Task: estimate the ML-B3LYP result for Cd₂PbO₄ (space group Pbam, No. 55).
Answer: electronic permittivity 5.20